Machine-learning estimates, not calculations

orthorhombic hafnium oxide (HfO2) (Pca2_1, orthorhombic), vanadium interstitial paired with scandium at the hafnium position by ML-HSE06 (remark: shallow levels aren't counted) -> E(1-/2-) - E_VBM 5.09 eV